TiAu16 [No. 63], pair of Ti_Au and Au_Ti antisite defects, charge: 0
functional: ML-r²SCAN
energy required to interchange two atoms on nearby lattice sites: 0.42 eV

Mn3NiRh4 [No. 47], pair of Mn_Ni and Ni_Mn antisite defects, charge: 0
functional: ML-r²SCAN
energy required to interchange two atoms on nearby lattice sites: 0.12 eV